Crystal & Space group & Theory & Conduction-band spin splitting Δc [meV] \\
\hline
triclinic Rb2Na2MgZnPo4 & #2 & ML-r2SCAN with spin–orbit coupling & 0 \\